Approximate values: calculated results with some random noise added.

The electron barrier from the lower sheet into the upper that approximate r2SCAN+rVV10 with HSE06 band edges assigns to LaOCl on MgCl2 is about -0.07 eV.
According to approximate r2SCAN meta-GGA, the upper bound on the migration barrier (in all three dimensions) for interstitial Zn diffusion in orthorhombic YF₃ (Pnma, neutral charge state) equals 0.5 eV.
With the approximate HSE06 hybrid DFT functional, the metastable transition level below conduction band (+4/+3) for P_Si–N_O in zircon-type ZrSiO₄ (remark: the host may rearrange around N_O–P_Si(+3)) works out to 6.1 eV.
Question: For interstitial Pd diffusion in hexagonal La₂O₃ (P3̄m1, 2+ charge state), what is the upper bound on the migration barrier (in all three dimensions) in approximate r2SCAN meta-GGA? Answer: 2.6 eV.
The predicted metastable transition level below conduction band (+3/+2) for N_O in HfSiO₄ (I4₁/amd), using approximate HSE06 hybrid DFT, is about 6.57 eV.
What does approximate r2SCAN meta-GGA give for the lowest energy found relative to the nearest pair (charge -3, 4.76 Å apart) of Zn_Sn–In_Sn in rutile SnO₂? about -0.06 eV.
With approximate HSE06 hybrid DFT, the migration barrier (within the (0 0 1) plane) for vacancy-assisted diffusion of substitutional Se on Si sites in 4H-SiC (P6₃mc, 1+ charge state, unpaired electrons: 1) is about 6.62 eV.
In the case of interfacial Mn occupying Al or Ga lattice sites in the Al₀.₅Ga₀.₅As/GaAs(001) heterostructure (1.56×10¹⁴/cm²), the segregation energy (from the interior of Al0.5Ga0.5As) from approximate HSE06 hybrid DFT is about -0.06 eV.
